Estimated by a model fitted to DFT

Calculations on yttrium substituting for gallium next to a vacancy on the gallium site in wurtzite GaN (P63mc) with estimated HSE06 yield a binding energy of the neutral pair of 0.57 eV.

With ML-HSE06, we obtain for B on C's site next to vanadium (V, which isn't a vacancy) on C's site in 4H-SiC (P63mc) a binding energy (positive if they attract) (between neutral defects) of 2.05 eV.